These calculated values have been blurred a little, so none is exact

Within approximate HSE06, the complex formed by La on the Al site and Zr on the Al site in alpha-aluminium oxide (remark: some electrons of La_Al–Zr_Al(-2) may be the host's own) is found to have a (2−/−) double acceptor level above the valence band of 8.06 eV.
Within approximate HSE06, Al on Hf's site next to Lu on Hf's site in monoclinic HfO2 in P21/c (remark: the host may rearrange around Al_Hf–Lu_Hf(+1); a lower state of Al_Hf–Lu_Hf(+1) may be missing; the host may rearrange around Al_Hf–Lu_Hf(0)) is found to have a (0/+) donor level above the valence band of 0.98 eV.
The complex formed by C on the Ga site and Sc on the Ga site in α-gallium(III) nitride was studied in approximate HSE06, where its (+/2+) double donor level above the valence band equals -0.15 eV.
Sn on the Al site in 2H-aluminium nitride was studied in approximate HSE06, where its (−/+) transition level above the valence band equals 4.34 eV.
N on O's site next to Zn on Ga's site in β-Ga2O3 in C2/m was studied in approximate HSE06, where its (2+/3+) triple donor level above the valence band equals 0.88 eV.